Machine-learning estimates, not calculations

## InGaN2(010) (Pmc2_1) [wurtzite (10-10)] covered by FeAs2(010) (Pnnm)
surrogate r2SCAN+rVV10 results
interfacial work of separation: 1.1 J m-2

## Pmmn CuTe(001) on R-3m PtCoO2(11-20)
surrogate r2SCAN+rVV10 results
interfacial work of separation: 0.9 J m-2

## Ga4GeO8(20-1) (C2/m) covered by YZn(111) (Pm-3m)
surrogate r2SCAN+rVV10 results
remark: this method failed a lab check: work of separation
interfacial work of separation: 1.4 J m-2

## SiC2N4(100) (Pn-3m) covered by TaN(10-10) (P-6m2)
surrogate r2SCAN+rVV10 results
remark: this method failed a lab check: work of separation
interfacial work of separation: 1.4 J m-2

## PtF4(100) (Fdd2) covered by Zn2PN3(100) (Cmc2_1)
surrogate r2SCAN+rVV10 results
interfacial work of separation: 1.2 J m-2

## BaMoO3(100) (Pm-3m) covered by PdSb2(100) (Pa-3)
surrogate r2SCAN+rVV10 results
interfacial work of separation: 1 J m-2

## BiCuS2(100) (Pnma) covered by InSe(0001) (R3m)
surrogate r2SCAN+rVV10 results
interfacial work of separation: 0.3 J m-2

## Fd-3m LaMg2(100) on R-3c Ti2O3(0001)
surrogate r2SCAN+rVV10 results
interfacial work of separation: 2 J m-2